Surrogate-model predictions

Fd-3m Fe3O4(110) on Pmc21 ScAlN2(010) [wurtzite (10-10)] | surrogate r²SCAN+rVV10 (remark: this method failed a lab check: work of separation) | work of separation 2.6 J/m²